Within ML-r²SCAN, Cr1 La15 Ni6 P3 Zn5 (space group Cc, monoclinic) is found to have a cohesive energy with SOC of 4.07 eV/atom. Within ML-r²SCAN, PbVO2(PO4) (space group P21/c) is found to have a cohesive energy with SOC of 5.28 eV/atom. TlSbS4 (space group Imma) was studied in ML-r²SCAN, where its cohesive energy with SOC equals 2.72 eV/atom. Within ML-r²SCAN, Zr5NiBi3 (space group P63/mcm) is found to have a cohesive energy with SOC of 4.65 eV/atom.